Surrogate-model predictions

* m-HfO2, N-on-O substitution and an extra Na atom between lattice sites side by side: ML-HSE06 fixed-charge binding energy for N_O(+2) + Na_i(+1) → N_O–Na_i(+3) -0.39 eV
* theta-Al2O3, In on Al's site next to interstitial Li: surrogate HSE06 Fermi-level-dependent binding energy at the conduction band's bottom 1.14 eV
* β-Ga2O3, N_O-Sn_Ga pair: ML-HSE06 binding energy of the +2 complex -0.52 eV
* β-Si3N4, In on Si's site next to Na on Si's site: surrogate HSE06 neutral binding energy 0.92 eV